Neural-network predictions for real and hypothetical materials (not simulated directly):

| crystal | space group | system | theory | remark | result |
|---|---|---|---|---|---|
| TiN(001) on rutile-type SnO2(110) | - | - | ML-r²SCAN+rVV10 | this method failed a lab check | work of separation 1.74 J/m² |
| Sc4BaS7 | Pmn21 | (110) slab | ML-r²SCAN | - | surface energy 0.62 J/m2 |
| Ti3Rh5/Ge(111) Schottky contact | - | - | ML-r²SCAN | - | interface energy 0.52 J/m² |
| Zr0.7La0.3O1.85 on an InGaAs2 substrate | - | - | ML-r²SCAN with hybrid band edges | a learned potential made the glass; this method failed a lab check | electron barrier 2.56 eV |
| TaTe2 on GaAs(110) | - | - | ML-r²SCAN | - | interface energy 0.80 J/m² |
| Fe2CoBi | P-4 | - | ML-r²SCAN | - | plasma frequency 3.74 eV |
| AgRbSe2 | P4/mbm | - | ML-r²SCAN | without LO-TO splitting | top optical phonon 221 cm-1 |
| Cmc21 Al4CO4(010) on P63mc BeS(10-10) | - | - | ML-r²SCAN+rVV10 with HSE06 band edges | - | valence offset (film less substrate) -1.49 eV |
| Li16In3Sb8 | I4/mmm | - | ML-r²SCAN | - | bulk modulus 32.9 GPa |
| amorphous Si96P4 oxide | - | - | ML-r²SCAN+rVV10 | a learned potential made the glass | density 2.22 g/cm³ |
| interface of InP0.4375As0.5625 with Ga0.9375In0.0625As on a (001) GaAs substrate | - | - | ML-HSE06 with spin–orbit coupling | this method failed a lab check | hole barrier from the first layer into the second 0.09 eV |
| CaCl2·2H2O | C2/c | - | ML-r²SCAN+rVV10 | - | hole mass 2.82 m_e |
| Zn(0001) on LaPO4(010) (monazite structure) | - | - | ML-r²SCAN+rVV10 with HSE06 band edges | - | electron barrier 3.33 eV |
| cubic RbCaF3(110)/tetragonal CuInSe2(110) | - | - | ML-r²SCAN+rVV10 with HSE06 band edges | - | valence offset (film less substrate) -5.15 eV |
| Sn7Co2Sr3 | Cmmm | - | ML-r²SCAN | - | predicted band gap 0.00 eV |
| P-3m1 CaZn2P2(0001) on F-43m InSb(111)A | - | - | ML-r²SCAN+rVV10 | this method failed a lab check | work of separation 0.70 J/m² |